compound, space group, case, method, barrier height for migration [eV]
AlAu₆Cu₂, "Fmmm, no. 69", "migration of the Cu interstitial, path: the easiest", ML-r2SCAN on a learned potential's paths, 0.2
Ag₃N₅O₆, "Cmc2₁, no. 36", "V_Ag migration, ion charge: 1, path: the easiest", ML-r2SCAN on a learned potential's paths, 0.3